Surrogate-model predictions

[ML-estimated hybrid DFT (HSE06)] monoclinic zirconia [#14], phosphorus–gallium complex (PZr–GaZr): binding energy (positive if they attract) (between neutral defects) = 4.29 eV
[ML-predicted hybrid DFT (HSE06)] monoclinic hafnium oxide, nickel–tungsten complex (Ni(i)–W(Hf)): binding energy (positive if they attract) (Fermi level at mid-gap) = 0.2 eV
[surrogate hybrid DFT (HSE06)] zinc-blende SiGe [#216], hydrogen–antimony complex (H(i)–Sb(Si)), ordered alloy structure: binding energy (positive if they attract) (Fermi level at the valence band's top) = -0.32 eV
[ML-estimated hybrid DFT (HSE06)] silicon-I, scandium–indium complex (ScSi–InSi): binding energy (positive if they attract) (In_Si(0) + Sc_Si(0) → In_Si–Sc_Si(0)) = 1.33 eV
[ML-predicted hybrid DFT (HSE06)] C [Fd-3m], interstitial Cr next to interstitial Na: binding energy (positive if they attract) (Cr_i(-1) + Na_i(+1) + e⁻ → Cr_i–Na_i(-1)) = 2.68 eV
[ML-hybrid DFT (HSE06)] 3C-SiC [F-43m], B on C's site next to Ca on Si's site: binding energy (positive if they attract) (Fermi level at mid-gap) = 0.99 eV
[ML-hybrid DFT (HSE06)] sinoite (disilicon dinitride oxide), tellurium–molybdenum complex (TeO–MoSi) (remark: shallow levels aren't counted): transition level above valence band (+2/+1) = 1.5 eV
[estimated hybrid DFT (HSE06)] alpha-quartz silica, fluorine–selenium complex (F(i)–Se(O)) (remark: shallow levels aren't counted): transition level above valence band (+1/0) = 2.88 eV